Machine-learning estimates, not calculations

rhombohedral LaAlO3 (R-3c), C in place of one O atom paired with a Mo_La substitution by surrogate HSE06 (remark: shallow levels aren't counted) → +1/0 ionization level above the VBM 2.96 eV
bixbyite In2O3, N on O's site next to interstitial Be by ML-estimated HSE06 (remark: shallow levels aren't counted) → E(+6/+5) − E_VBM 0.4 eV